Surrogate-model predictions

surrogate HSE run on β-Ga₂O₃ (C2/m), Fe-on-Ga substitution next to an Al-on-Ga substitution (FeGa–AlGa) finished: E_bind (Al(Ga) (q = 0) + Fe(Ga) (q = -1) -> (Al(Ga)-Fe(Ga)) (q = -1), energy cost of separating the pair) = 0.01 eV
ML-predicted HSE run on GaAs, Mg-on-Ga substitution next to a Ga-on-As antisite defect (MgGa–GaAs) finished: E_bind (Ga(As) (q = -1) + Mg(Ga) (q = -1) -> (Ga(As)-Mg(Ga)) (q = -2), energy cost of separating the pair) = -0.32 eV
ML-estimated HSE run on 2H-MoS2 (P63/mmc), La on Mo's site next to Nb on Mo's site (remark: shallow levels aren't counted) finished: ε(0/-1) − Ev = 0.44 eV
ML-predicted HSE run on alpha-quartz SiO2 (P3221), Sr on Si's site next to Y on Si's site finished: E_bind (Sr(Si) (q = 0) + Y(Si) (q = -1) -> (Sr(Si)-Y(Si)) (q = -1), energy cost of separating the pair) = 1.78 eV
ML-HSE run on GaN, Y-on-Ga substitution next to a Be-on-Ga substitution (YGa–BeGa) finished: E_bind (neutral defects, energy cost of separating the pair) = 0.36 eV
ML-estimated HSE run on Si, interstitial vanadium next to interstitial O finished: E_bind (Fermi level in the middle of the gap, energy cost of separating the pair) = 0.79 eV
surrogate HSE run on HfZrO4 (Pc), In on Zr's site next to Ti on Zr's site, an ordered alloy (remark: shallow levels aren't counted) finished: ε(-1/-2) − Ev = 3.99 eV
estimated HSE run on alpha-Al₂O₃, N-on-O substitution next to a Fe-on-Al substitution (NO–FeAl) (remark: shallow levels aren't counted) finished: ε(-2/-3) − Ev = 8.08 eV
ML-r²SCAN run on SnO₂ (P4₂/mnm), Mo hopping between interstitial positions, rutile, +6 charge state finished: migration barrier = 1.31 eV
ML-HSE run on SiC (F-43m), I migration by the interstitial mechanism, 3C, charge -1 finished: migration barrier = 1.47 eV
ML-estimated HSE run on ferroelectric orthorhombic HfO₂, Si-on-Hf substitution next to a Na-on-Hf substitution (SiHf–NaHf) finished: E_bind (Na(Hf) (q = -1) + Si(Hf) (q = 0) -> (Na(Hf)-Si(Hf)) (q = -1), energy cost of separating the pair) = 1.45 eV
ML-predicted HSE run on AlN, interstitial Co next to an As-on-N substitution (Coᵢ–As(N)) (remark: shallow levels aren't counted) finished: ε(+3/+2) − Ev = 0.73 eV
ML-predicted r²SCAN run on SiGe (F4̄3m), Mn hopping between interstitial positions, ordered zinc-blende, -1 charge state finished: migration barrier = 0.71 eV
estimated HSE run on AlAs (F-43m), Mo migration by the interstitial mechanism, zinc-blende, charge +1 finished: migration barrier = 1.45 eV
ML-predicted HSE run on ZnSe, interstitial Be next to a Sn-on-Zn substitution (Beᵢ–Sn(Zn)) (remark: shallow levels aren't counted) finished: Ec − ε(+4/+2) = 1.88 eV
ML-predicted HSE run on HfSiO4 (I41/amd), N on O's site next to Te on O's site (remark: shallow levels aren't counted) finished: ε(+2/+1) − Ev = 1.9 eV
ML-HSE run on InGaZnO₄ (P2/m), O vacancy defect next to a Lu-on-In substitution (VO–LuIn), compositionally ordered alloy (remark: shallow levels aren't counted) finished: ε(+2/0) − Ev = 2.62 eV
ML-predicted HSE run on argutite (GeO₂), Ge vacancy defect next to a Nb-on-Ge substitution (VGe–NbGe) finished: E_bind (Fermi level in the middle of the gap, energy cost of separating the pair) = 2.43 eV
estimated HSE run on wurtzite BeO (P63mc), F on O's site next to Zn on Be's site (remark: shallow levels aren't counted) finished: Ec − ε(+2/+1) = 9.23 eV
ML-r²SCAN run on InGaAs2 (P-4m2), Sr migration by the interstitial mechanism, ordered zinc-blende, charge +2 finished: migration barrier = 1.24 eV
ML-estimated HSE run on cubic Y₂O₃, O vacancy defect next to a P-on-Y substitution (VO–PY) finished: E_bind (P(Y) (q = -2) + Vac(O) (q = -1) -> (P(Y)-Vac(O)) (q = -3), energy cost of separating the pair) = 1.98 eV
estimated HSE run on diamond (C), substitutional P atom next to a substitutional Fe atom (PC–FeC) (remark: shallow levels aren't counted) finished: ε(0/-1) − Ev = 4.33 eV
estimated r²SCAN run on LiTaO3 (R3c), Pd migration by the interstitial mechanism, rhombohedral, charge +1 finished: migration barrier = 1.22 eV
surrogate HSE run on hexagonal La₂O₃, interstitial N next to a C-on-La substitution (Nᵢ–C(La)) finished: E_bind (C(La) (q = -5) + Nᵢ (q = -1) -> (C(La)-Nᵢ) (q = -6), energy cost of separating the pair) = 0.22 eV
surrogate HSE run on C-type Sc₂O₃, Cl-on-O substitution next to a Ba-on-Sc substitution (ClO–BaSc) (remark: shallow levels aren't counted) finished: ε(+1/0) − Ev = 0.95 eV
estimated HSE run on monoclinic ZrO₂, interstitial N next to a Hf-on-Zr substitution (Nᵢ–Hf(Zr)) finished: E_bind (neutral defects, energy cost of separating the pair) = -0.01 eV
surrogate HSE run on wurtzite ZnO (P63mc), Li on Zn's site next to interstitial C finished: E_bind (Li(Zn) (q = -1) + Cᵢ (q = +1) -> (Li(Zn)-Cᵢ) (q = 0), energy cost of separating the pair) = 1.22 eV
ML-predicted r²SCAN run on ZnS (F-43m), Y migration by the interstitial mechanism, zinc-blende, charge +3 finished: migration barrier = 1.41 eV
ML-estimated HSE run on CdTe, Sb-on-Cd substitution next to an Al-on-Cd substitution (SbCd–AlCd) finished: E_bind (Al(Cd) (q = +1) + Sb(Cd) (q = +1) -> (Al(Cd)-Sb(Cd)) (q = +2), energy cost of separating the pair) = -0.15 eV
ML-HSE run on BN (F4̄3m), W-on-B substitution next to a S-on-N substitution (WB–SN) (remark: shallow levels aren't counted) finished: ε(+3/+2) − Ev = 1.67 eV
surrogate HSE run on beta-Si₃N₄, interstitial Mn next to a N vacancy defect (Mnᵢ–Vac(N)) finished: E_bind (neutral defects, energy cost of separating the pair) = 3.66 eV
surrogate HSE run on ZnTe, diffusion of the Hf(Zn)-Vac(Zn) complex, -2 charge state finished: migration barrier = 1.64 eV